Estimated by a model fitted to DFT

compound  space group  case  theory  result
low quartz (silica)  -  Ge_Si-Be_i complex  ML-estimated HSE06  binding energy (positive if they attract) (Ge_Si(0) + Be_i(0) → Ge_Si–Be_i(0)) 1.34 eV
BN  F-43m  Sr on B's site next to Zn on B's site  estimated HSE06  binding energy (positive if they attract) (between neutral defects) 1.42 eV
zinc-blende ZnSe  F-43m  Si_Se-Si_Zn complex  surrogate HSE06  binding energy (positive if they attract) (Si_Se(0) + Si_Zn(+2) → Si_Se–Si_Zn(+2)) 0.84 eV
sinoite (disilicon dinitride oxide)  -  Mg_Si-Cl_i complex  ML-predicted HSE06  binding energy (positive if they attract) (between neutral defects) 3.08 eV
α-Al2O3  R-3c  S on O's site next to interstitial Cu  surrogate HSE06  binding energy (positive if they attract) (S_O(0) + Cu_i(-1) → S_O–Cu_i(-1)) 0.85 eV
α-tin monoxide  -  Cu_Sn-K_Sn complex  ML-predicted HSE06  binding energy (positive if they attract) (Cu_Sn(0) + K_Sn(-1) → Cu_Sn–K_Sn(-1)) 0.36 eV
bixbyite scandium oxide  -  Li_Sc-V_Sc complex  ML-predicted HSE06  binding energy (positive if they attract) (Li_Sc(-1) + v_Sc(0) → Li_Sc–v_Sc(-1)) 1.34 eV
monoclinic hafnium oxide  -  Ba_Hf-Cu_Hf complex  surrogate HSE06  binding energy (positive if they attract) (Fermi level at the conduction band's bottom) -0.5 eV
monoclinic zirconia  -  F_O-Cr_i complex  ML-HSE06  binding energy (positive if they attract) (F_O(+1) + Cr_i(+1) → F_O–Cr_i(+2)) -0.18 eV
zinc-blende InP  F-43m  Al on In's site next to Te on P's site  ML-predicted HSE06  binding energy (positive if they attract) (Al_In(0) + Te_P(+1) → Al_In–Te_P(+1)) 0.03 eV
zinc-blende ZnS  F-43m  Fe_Zn-O_i complex  surrogate HSE06  binding energy (positive if they attract) (Fe_Zn(+1) + O_i(0) → Fe_Zn–O_i(+1)) 0.31 eV
wurtzite GaN  P63mc  C on Ga's site next to Hf on Ga's site  ML-HSE06  binding energy (positive if they attract) (Fermi level at mid-gap) 0.04 eV
diamond-cubic germanium  Fd-3m  Cl_Ge-Zn_Ge complex  surrogate HSE06  binding energy (positive if they attract) (Cl_Ge(+3) + Zn_Ge(-2) → Cl_Ge–Zn_Ge(+1)) 2.33 eV
B1 magnesium oxide  -  Zr_Mg-H_i complex  surrogate HSE06  binding energy (positive if they attract) (between neutral defects) 2.84 eV
β-silicon nitride  -  La_Si-Si_N complex  estimated HSE06  binding energy (positive if they attract) (La_Si(0) + Si_N(+1) → La_Si–Si_N(+1)) 2.19 eV
4H-silicon carbide  -  Pt_Si-V_Si complex  ML-HSE06  binding energy (positive if they attract) (between neutral defects) 1.04 eV
cubic boron arsenide  -  defect pair of a Se dopant on an As site and a Zn dopant on a B site  ML-predicted HSE06  binding energy (positive if they attract) (Se_As(+1) + Zn_B(-1) → Se_As–Zn_B(0)) 1.02 eV
2H-molybdenum disulfide  P63/mmc  C_Mo-K_Mo complex  ML-predicted HSE06  binding energy (positive if they attract) (Fermi level at mid-gap) 1.76 eV
beta-Ga2O3  C2/m  interstitial H next to interstitial Li  estimated HSE06  binding energy (positive if they attract) (between neutral defects) 0.03 eV
cubic indium oxide  -  Na_In-Ni_In complex  ML-HSE06  binding energy (positive if they attract) (Na_In(-1) + Ni_In(+1) → Na_In–Ni_In(0)) 1.19 eV
wurtzite aluminum nitride  P63mc  Cd_Al-N_i complex  ML-estimated HSE06  binding energy (positive if they attract) (Cd_Al(0) + N_i(+2) → Cd_Al–N_i(+2)) 1.6 eV
rutile titanium dioxide  P42/mnm  Nb_Ti-S_O complex  ML-estimated HSE06  binding energy (positive if they attract) (Fermi level at mid-gap) -0.08 eV
2H-tungsten disulfide  -  Al_W-I_S complex  ML-HSE06  binding energy (positive if they attract) (Al_W(-1) + I_S(+1) → Al_W–I_S(0)) 0.85 eV
rutile tin dioxide  P42/mnm  Mg_Sn-Zr_Sn complex  estimated HSE06  binding energy (positive if they attract) (Mg_Sn(-2) + Zr_Sn(0) → Mg_Sn–Zr_Sn(-2)) 0.26 eV
α-quartz germanium dioxide  -  Y_Ge-F_i complex  surrogate HSE06  binding energy (positive if they attract) (Y_Ge(-1) + F_i(0) → Y_Ge–F_i(-1)) 1.11 eV
InGaZnO4 (IGZO)  P2/m  As_O-Mg_Zn complex, alloy with ordered site occupancy  ML-estimated HSE06  binding energy (positive if they attract) (between neutral defects) -0.15 eV
Cu2O  Pn-3m  Y on Cu's site next to interstitial Cu  ML-estimated HSE06  binding energy (positive if they attract) (between neutral defects) 1.04 eV
zinc-blende GeSi  F-43m  Al_Ge-Ni_i complex, alloy with ordered site occupancy  surrogate HSE06  binding energy (positive if they attract) (Al_Ge(-1) + Ni_i(+1) + h⁺ → Al_Ge–Ni_i(+1)) 0.7 eV
diamond cubic silicon  Fd-3m  Cu_i-Na_i complex  ML-HSE06  binding energy (positive if they attract) (Cu_i(+1) + Na_i(+1) → Cu_i–Na_i(+2)) -0.23 eV
wurtzite zinc oxide  P63mc  Cl_O-Si_Zn complex  ML-predicted HSE06  binding energy (positive if they attract) (Cl_O(+1) + Si_Zn(+2) → Cl_O–Si_Zn(+3)) -1.72 eV
HfZrO4 (HZO)  Pc  Na_Zr-V_O complex, alloy with ordered site occupancy  ML-predicted HSE06  binding energy (positive if they attract) (between neutral defects) 6.58 eV
cubic diamond (carbon)  -  S_C-Mn_i complex  surrogate HSE06  binding energy (positive if they attract) (S_C(+2) + Mn_i(+2) → S_C–Mn_i(+4)) -3.36 eV